Compound & Space group & Case & Functional & Remark & Result \\
\hline
amorphous titanium strontium aluminum oxynitride (Ti₀.₅₁Sr₀.₃₉Al₀.₁O₁.₁₁₅N₀.₂₉₆) & - & - & ML-r2SCAN+rVV10 & a learned potential made the glass & material density 4.08 g/cm³ \\
ZnTe(110) (F-43m)/Ba₂CaWO₆(112) (I4/m) stack & - & - & ML-r2SCAN+rVV10 with HSE06 band edges & - & VBO (ZnTe relative to Ba₂CaWO₆) 2.86 eV \\
C₃₆H₃₀Te₄ & Pmn2₁, #31 & - & ML-HSE & - & predicted energy gap 1.95 eV \\
La₅Si₃ & I4/mcm, #140 & - & ML-r²SCAN & - & shear elastic modulus 25.5 GPa \\
Th₅Ge₄As & I4/m, #87 & - & ML-r2SCAN+rVV10 & - & predicted energy gap 0.00 eV \\
InP0.125Sb0.875/MgSe0.125Te0.875 on In0.125Al0.875Sb(001) & - & - & ML-HSE06 + SOC & this method failed a lab check & VBO (InP₀.₁₂₅Sb₀.₈₇₅ relative to MgSe₀.₁₂₅Te₀.₈₇₅) 1.54 eV \\
glassy Si0.69Y0.24Sc0.07O1.46N0.26 & - & - & ML-r²SCAN & a learned potential made the glass & formation energy E_f -2.86 eV/atom \\
ErNb₆B₄Mo₅Pd₂ & C2/m, #12 & (001) slab & ML-r²SCAN & - & workfunction 3.35 eV \\
a-Bi₀.₃₉Zr₀.₃₅Hf₀.₂₆O₁.₈ & - & - & ML-r2SCAN+rVV10 & a learned potential made the glass & material density 7.77 g/cm³ \\
glassy Al0.83Ti0.17O0.63N0.63 & - & - & ML-r2SCAN+rVV10 & a learned potential made the glass & material density 3.31 g/cm³ \\
monolayer ZrS2 on TiN(100) & - & - & ML-r2SCAN+rVV10 & - & unrelaxed W_sep 1.13 J/m² \\
Ag₂BeGeSe₄ & I-4, #82 & - & an ML model of an optimally tuned hybrid with spin-orbit coupling & - & predicted energy gap 1.96 eV \\
SeO₃ & Pbcn, #60 & (100) slab & ML-GGA-PBEsol & - & γ_surf 0.19 J/m² \\
Tl(0001) on YOF(0001) (rhombohedral oxyfluoride structure) & - & - & ML-r2SCAN+rVV10 & this method failed a lab check & reversible work per unit area to separate the interface into two free surfaces 0.32 J/m² \\
ZnCd₃Hg₂Te₅Se & Cm, #8 & interstitial Cd diffusion, ion charge: 2, path: the easiest & ML-HSE06 on a learned potential's paths & - & diffusion barrier 0.52 eV \\
SiO₂/HfO₂ (amorphous, oxide dipole layer with Pr/W = 50/50) & - & - & ML-r²SCAN & a learned potential made the glass; this method failed a lab check; the HfO2 is largely crystalline & threshold-voltage change (ΔV_TH) -0.383 V \\